{"compound": "TlAlF4", "space_group": "C2/c", "method": "ML-DFT-r2SCAN", "electronic band gap at the r2SCAN level without SOC [eV]": 4.88}
{"compound": "Y2RbAsTe2", "space_group": "P6_3/mmc, No. 194", "method": "ML-DFT-r2SCAN", "electronic band gap at the r2SCAN level without SOC [eV]": 0.74}
{"compound": "AgCsH2Cl4", "space_group": "I222, No. 23", "method": "ML-DFT-r2SCAN", "electronic band gap at the r2SCAN level without SOC [eV]": 3.93}
{"compound": "EuFrCl3", "space_group": "P4/mbm, No. 127", "method": "ML-DFT-r2SCAN", "electronic band gap at the r2SCAN level without SOC [eV]": 1.19}
{"compound": "K3LaP2O8", "space_group": "P2_1, No. 4", "method": "ML-DFT-r2SCAN", "electronic band gap at the r2SCAN level without SOC [eV]": 5.39}
{"compound": "HgNa6Se4", "space_group": "P6_3mc, No. 186", "method": "ML-DFT-r2SCAN", "electronic band gap at the r2SCAN level without SOC [eV]": 1.67}
{"compound": "C7H7S3O2", "space_group": "Pc", "method": "ML-DFT-r2SCAN", "electronic band gap at the r2SCAN level without SOC [eV]": 1.99}
{"compound": "ordered Y2Hf0.125Zr1.875O7", "space_group": "R-3m, No. 166", "method": "ML-DFT-r2SCAN", "electronic band gap at the r2SCAN level without SOC [eV]": 3.97}